ML estimates for materials that may not exist (not calculations)

Within ML-r2SCAN meta-GGA, a (31-1)-oriented surface of monoclinic La₂Fe₂Si [No. 15] is found to have an E_vac − EF of 2.90 eV.
monoclinic ZnTi₂O₂(AsO₄)₂ [No. 14] (T = 300 K) was studied in ML-r2SCAN meta-GGA, where its kL (no isotope scattering) equals 3.15 W/m-K.